Estimates from a network trained on simulations for possibly hypothetical materials

ML-r2SCAN gives LuHf3SbS5O4 [C2/c] a static εr of 30.6.

ML-r²SCAN and HSE06 gives TlAlF4 [C2/c] a static εr of 16.3.

ML-r²SCAN and r²SCAN+rVV10 gives Ba4Sb4Te11 [Pnnm] a static εr of 33.4.

ML-r2SCAN predicts that AlNOF4 [Cmcm] has a static εr of 5.51.

ML-r2SCAN predicts that Zr(SO3)2 [P21] has a static εr of 9.3.

ML-r2SCAN gives Sr3MoO6 [C2/m] a static εr of 27.2.

ML-r²SCAN and r²SCAN+rVV10 predicts that Al7Te10 [R32] has a static εr of 9.4.

ML-r²SCAN+U and HSE06 gives Ba2CrBiO6 [Pbcn] a static εr of 22.9.

ML-HSEsol gives Cd4MgTe5 [I-4] a static εr of 9.3.

ML-r2SCAN predicts that POCl3 [Pnma] has a static εr of 3.97.

ML-r²SCAN and r²SCAN+rVV10 gives CsNa2LaCl6 [R3] a static εr of 6.43.

ML-HSEsol gives Be2TeSe [I-42d] a static εr of 7.8.

ML-r2SCAN gives Mg2TeO5 [C2/c] a static εr of 9.5.

ML-r2SCAN gives nordenskiöldine (CaSn(BO3)2) a static εr of 8.5.

ML-r2SCAN gives MgCO3·5H2O [P1] a static εr of 5.02.

ML-r2SCAN predicts that Co2MnO5(OH) [Cm] has a static εr of 14.1.

ML-r²SCAN and r²SCAN+rVV10 gives LaAlTe3 [Ama2] a static εr of 12.6.

ML-r²SCAN+U and HSE06 predicts that YMn9Nb4Cr3O30 [P1] has a static εr of 21.0.

ML-r²SCAN and r²SCAN+rVV10 predicts that Ag2MgSiTe4 [P212121] has a static εr of 9.8.

ML-r2SCAN gives RbLiHfF6 [P21/c] a static εr of 7.0.

ML-r2SCAN predicts that AgSc(CO3)2 [C2/c] has a static εr of 10.3.

ML-HSE06 predicts that Hg4Sn23 [I-43m] has a static εr of 26.3.

ML-r²SCAN+U and HSE06 gives MgAl4V3B4O16 [Pm] a static εr of 7.8.

ML-r2SCAN gives PbYSmO4 [Cm] a static εr of 28.9.

ML-r²SCAN and r²SCAN+rVV10 gives CdGaAsS [R3m] a static εr of 11.3.

ML-PBEsol gives Ra(O2)5 [P4/mcc] a static εr of 11.8.

ML-PBEsol+U predicts that KSr2IO6 [P21/c] has a static εr of 11.2.

ML-r²SCAN+U, with HSE06's ε∞ gives Mn2PO5 [P21] a static εr of 10.2.

ML-r2SCAN gives AgGaGeO4 [R3c] a static εr of 5.30.

ML-r2SCAN predicts that Pb2Be4O7 [P63mc] has a static εr of 26.5.

ML-r²SCAN and r²SCAN+rVV10 predicts that SrCa5S6 [P1] has a static εr of 10.9.

ML-r²SCAN+rVV10 and HSE06 predicts that BaYCl5 [C2/c] has a static εr of 9.8.